tetragonal AlMo2S6Sb (P42/mcm) was studied in ML-r2SCAN+rVV10, where its shear modulus equals 36.9 GPa.

monoclinic AsF4O (P21/m) was studied in ML-r2SCAN+U+rVV10, where its shear modulus equals 9.4 GPa.

Within ML-r2SCAN+rVV10, monoclinic BiCd3I12Pb3Sb (P2/m) is found to have a mean electron mass of 0.41 m_e.

Within ML-r2SCAN+D3, amorphous Ga0.43Ge0.26Sb0.2Si0.11 (remark: a learned potential made the glass) is found to have an estimated gap without tail states of 1.40 eV.

Within ML-r2SCAN meta-GGA, hexagonal B2CuZr4 (P63/mmc) is found to have a shear modulus of 47.1 GPa.

Within ML-r2SCAN meta-GGA, a (102)-oriented tetragonal S3ScSi2TiY2 surface (I-42m) is found to have a work function of 3.63 eV.

orthorhombic Pb2STe2 (Cmc21) was studied in ML-r2SCAN+rVV10, where its estimated band gap equals 0.00 eV.

Within ML-r2SCAN with HSE06 band edges, the Mo3P/SiGe(110) metal-semiconductor junction (remark: this method failed a lab check) is found to have an electron barrier of 0.67 eV.

Within ML-r2SCAN meta-GGA, trigonal B5Sc3Sn (P-3m1) is found to have a plasma frequency of 4.23 eV.

the Pd2B/β-Ga2O3(-201) metal-semiconductor junction was studied in ML-r2SCAN meta-GGA, where its interface energy equals 0.87 J/m².

the CaTiO3/Ba0.5Ca0.5Sn0.75Ti0.25O3 heterojunction on a (001) GdScO3 substrate was studied in an ML model of a dielectric-dependent hybrid + spin-orbit coupling (remark: this method failed a lab check), where its electron barrier from the first layer into the second equals 0.71 eV.

Within ML-r2SCAN meta-GGA, TiB on CdS(10-10) is found to have an interface energy of 0.44 J/m².

Within ML-RPBE, the (11-23) surface of Fe2B3 (P63/mmc) is found to have an adsorption energy of Cl by RPBE of -1.04 eV.

amorphous Si72Ta19Y9 oxynitride with 39% N was studied in ML-r2SCAN meta-GGA (remark: a learned potential made the glass), where its estimated gap with tail states equals 2.55 eV.

amorphous Ge0.3Ti0.26Si0.23Nb0.21O2.1 was studied in ML-r2SCAN+rVV10 (remark: a learned potential made the glass), where its density equals 3.47 g/cm³.

Within ML-r2SCAN meta-GGA, Vac_Ag[0] in cubic Ag3P6Si3Sn2 (I-43m) (Ag-rich) is found to have a defect formation energy of 0.39 eV.